Surrogate-model predictions

ML-r2SCAN+rVV10 run on Pm-3m SrMg(111) on F-43m AlAs(110) (remark: this method failed a lab check: work of separation) finished: work of interfacial separation = 1.3 J/m2
ML-r2SCAN+rVV10 run on I-42d CuInTe2(110) on Pnma BaCeO3(001) finished: work of interfacial separation = 1 J/m2
ML-r2SCAN+rVV10 run on tetragonal CoSn2(100)/β-MoTe2(001) junction finished: work of interfacial separation = 0.6 J/m2
ML-r2SCAN+rVV10 run on Pd(111)/W2C(111) (ζ-Fe2N type) interface (remark: this method has passed no lab check, and failed one on pairs that react) finished: work of separation (WoS) = 4 J/m2
ML-r2SCAN+rVV10 run on tetragonal ZrH2(101)/cubic TiN(100) junction finished: work of interfacial separation = 2 J/m2
ML-r2SCAN+rVV10 run on Cmcm LaRh(001) on Pm-3m Fe4N(100) finished: work of interfacial separation = 3 J/m2
ML-r2SCAN+rVV10 run on rhombohedral Bi4Se3(0001)/orthorhombic SrV2O6(100) junction (remark: this method failed a lab check: work of separation) finished: work of interfacial separation = 0.3 J/m2
ML-r2SCAN+rVV10 run on hexagonal Be(10-10)/CaCu5-type YCo5(10-10) junction finished: work of interfacial separation = 4.3 J/m2
ML-r2SCAN+rVV10 run on rhombohedral Zr3O(0001)/monoclinic MoO2(010) junction finished: work of interfacial separation = 4.3 J/m2
ML-r2SCAN+rVV10 run on face-centered cubic Au(100)/face-centered cubic Pt(111) junction finished: work of interfacial separation = 3.1 J/m2
ML-r2SCAN+rVV10 run on L12 PaIr3(100)/tetragonal SrHBr(001) junction (remark: this method failed a lab check: work of separation) finished: work of interfacial separation = 0.9 J/m2
ML-r2SCAN+rVV10 run on Ir(001)/N-ended Ti3AlN(111) (antiperovskite type) interface (remark: this method has passed no lab check, and failed one on pairs that react) finished: work of separation (WoS) = 5.1 J/m2